ScCuCaTeS₂ (No. 63), scandium self-interstitial / ML-HSE (remark: further charges may be stable) / (+/0) charge transition level above the VBM 1.0 eV